formula, theory, remark, dielectric constant κ (static)
(In2O3)0.37(GeO2)0.329(WO3)0.301 glass, ML-DFT (r2SCAN), a learned potential made the glass, 13.1
(Al2O3)0.316(ZrO2)0.434(HfO2)0.25 glass, ML-DFT (r2SCAN), a learned potential made the glass, 15.7